These calculated values have been blurred a little, so none is exact

With approximate HSE06, we obtain for F on the O sublattice next to a single Al atom replacing Zn in InGaZnO4 (P2/m) (an ordered alloy) a binding energy (positive if they attract) (between neutral defects) of -0.29 eV. Calculations on a nearest-neighbor pair of titanium replacing a hafnium atom and a silicon atom occupying a hafnium site in polar orthorhombic HfO2 with approximate HSE06 yield a fixed-charge binding energy for Si_Hf(+1) + Ti_Hf(0) → Si_Hf–Ti_Hf(+1) of 0.4 eV. Calculations on Ge occupying one Ga site immediately neighbouring substitutional Si on the Ga site in α-GaN with approximate HSE06 yield an equilibrium binding energy at the conduction band's bottom of -0.46 eV. With approximate HSE06, we obtain for interstitial Li in the first coordination shell of substitutional Ga on the Si site in α-quartz SiO2 (remark: Ga_Si–Li_i can rearrange into a lower defect) a binding energy in the neutral charge state of 6.95 eV. Calculations on aluminum substituting for zirconium paired with a V_O vacancy in monoclinic ZrO2 (P21/c) with approximate HSE06 yield a neutral complex dissociation energy of 3.37 eV. With approximate HSE06, we obtain for substitutional B on the Si sublattice next to N on the C site in 3C-SiC a binding energy (Fermi level at the valence band's top) of 0.37 eV. Calculations on Ca on Al's site next to Si on Al's site in wurtzite AlN (P63mc) with approximate HSE06 yield a charge-neutral pair binding energy of 4.88 eV. With approximate HSE06, we obtain for Ta on Hf's site next to Y on Hf's site in Hf0.5Zr0.5O2 in hafnia's polar orthorhombic form, with Hf and Zr in alternate (001) planes an energy gain upon Ta_Hf(+1) + Y_Hf(0) → Ta_Hf–Y_Hf(+1) of 0.06 eV.